Approximate values: calculated results with some random noise added.

For reference, the approximate DFT (r2SCAN) pair binding energy for C_{O}^{+2} + Hf_{Al}^{+1} -> (C_{O}-Hf_{Al})^{+3} (energy cost of separating the pair) for O-site C adjacent to Al-site Hf in α-alumina (R-3c) is -0.6 eV.
The pair binding energy for neutral defects (energy cost of separating the pair) that approximate hybrid DFT (HSE06) assigns to Si-site Ge adjacent to C-site O in 4H-silicon carbide (P63mc) is 0.43 eV.
What does approximate hybrid DFT (HSE06) give for the band offset shift (AlN − GaN) of substitutional Sc on the Al or Ga site at the AlN/GaN(0001) heterointerface (2.85×10¹⁴ per cm²)? about -0.04 eV.
The approximate r²SCAN with HSE06 band edges prediction for the n-type Schottky barrier height of Si(111) with a CaAg overlayer (remark: this method failed its lab check) is about 0.33 eV.
Turning to a missing Ge atom adjacent to a F interstitial defect in zinc-blende Si0.5Ge0.5 (an ordered alloy) (remark: v_Ge–F_i(0) can rearrange into a lower defect; v_Ge–F_i can rearrange into a lower defect; v_Ge(0) can rearrange into a lower defect; F_i can rearrange into a lower defect), the approximate hybrid DFT (HSE06) pair binding energy for neutral defects (energy cost of separating the pair) amounts to 2.82 eV.
Note on Cd in the Ta matrix (T = 550 K): segregation free energy at grain boundaries (ΔF_seg) with approximate DFT (r2SCAN) is -0.51 eV.
Within the approximate DFT (r2SCAN) approximation, the valence band offset (Ge relative to Si) for the interface of germanium grown on (001) silicon takes the value about 0.71 eV.
According to approximate DFT (r2SCAN), the minimum computed energy of the pair at 5.44 Å relative to the pair at its shortest separation (total charge -2) for Cd-site Ag adjacent to Te-site As in zinc-blende cadmium telluride equals -0.1 eV.
The table lists the approximate DFT (r2SCAN) metastable (−1/−2) CTL above the VBM for Ge on Al's site next to N on O's site in alpha-Al2O3 (R-3c) as about 5.59 eV.
Using approximate r²SCAN+rVV10, we find that the work of separation (WoS) for the CoAl(110)–rock salt-type HfC(110) interface is 4.67 J/m2.
